crystal & symmetry & case & method & surface energy γ [J/m^2] \\
\hline
Ir2CdPd & P4/mmm & (103) surface & ML-r²SCAN+rVV10 & 2.0 \\